rhombohedral Ra3SrMnZn3O9 (R-3, #148) was studied in ML-r2SCAN, where its static dielectric constant ε0 equals 17.5. trigonal AgAlS2 (P-3m1, #164) was studied in ML-r2SCAN, where its static dielectric constant ε0 equals 14.3. Within ML-r2SCAN, chalcopyrite Ga0.5Al0.5P is found to have a static dielectric constant ε0 of 10.4. TlMnF6 (P-1) was studied in ML-r2SCAN, where its static dielectric constant ε0 equals 7.9.